# A fitted model's guesses for possibly hypothetical materials (not simulated directly)

- TaScIrPt (Pmmm, orthorhombic): ML-r2SCAN elastic constant C33 333 GPa